Estimates for ideal, clean interfaces

orthorhombic Sr2Si (001) covered by hexagonal Ti (10-10)
functional: ML-r2SCAN+rVV10
remark: this method failed a lab check: work of separation
work of interfacial separation: 1.8 J m-2

scheelite-type CaZnF4 (112) covered by orthorhombic Y4C5 (010)
functional: ML-r2SCAN+rVV10
remark: this method failed a lab check: work of separation
work of interfacial separation: 1.7 J m-2

Td-WTe2 (001) covered by cubic AuZn (110)
functional: ML-r2SCAN+rVV10
work of interfacial separation: 0.6 J m-2

trigonal CaMg2N2 (0001) covered by hexagonal LaZn5 (0001)
functional: ML-r2SCAN+rVV10
remark: this method failed a lab check: work of separation
work of interfacial separation: 1.3 J m-2

Hf (0001)/N-terminated Ta2N (11−21) (ε-Fe2N structure)
functional: ML-r2SCAN+rVV10
remark: this method has passed no lab check, and failed one on pairs that react
work of separation (WoS): 4.5 J m-2

Fd-3m ZrW2(100) on Cmcm Ta3N5(110)
functional: ML-r2SCAN+rVV10
remark: this method failed a lab check: work of separation
work of interfacial separation: 3.5 J m-2

monoclinic Te2O5 (10-1) covered by cubic SrCl2 (111)
functional: ML-r2SCAN+rVV10
work of interfacial separation: 0.5 J m-2

cubic Cu3TaS4 (110) covered by cubic ZnSe (100)
functional: ML-r2SCAN+rVV10
work of interfacial separation: 0.6 J m-2

cubic AlP (100) covered by hexagonal AuSn (10-10)
functional: ML-r2SCAN+rVV10
remark: this method failed a lab check: work of separation
work of interfacial separation: 1.5 J m-2

half-Heusler ZrCoBi (110) covered by rock-salt NdTe (100)
functional: ML-r2SCAN+rVV10
remark: this method failed a lab check: work of separation
work of interfacial separation: 1.5 J m-2

trigonal Ho2O2Se (01-11) covered by CsCl-type ThTe (110)
functional: ML-r2SCAN+rVV10
remark: this method failed a lab check: work of separation
work of interfacial separation: 1.5 J m-2

orthorhombic Pd7Se4 (110) covered by orthorhombic CoB (001)
functional: ML-r2SCAN+rVV10
work of interfacial separation: 3.2 J m-2

orthorhombic BaPd (010) covered by tetragonal Hf3Si2 (100)
functional: ML-r2SCAN+rVV10
work of interfacial separation: 1.7 J m-2

tetragonal W2B (001) covered by fluorite-type NiSi2 (110)
functional: ML-r2SCAN+rVV10
work of interfacial separation: 4.5 J m-2

hexagonal Ru (10-10) covered by CsCl-type PrHg (110)
functional: ML-r2SCAN+rVV10
work of interfacial separation: 3.5 J m-2

cubic InSb (110) covered by cubic LaH2 (110)
functional: ML-r2SCAN+rVV10
remark: this method failed a lab check: work of separation
work of interfacial separation: 1 J m-2